{"compound": "body-centered tetragonal In(001) on a CrB-type NiB(010) substrate", "method": "ML-r²SCAN+rVV10", "contact potential [eV]": -1.15}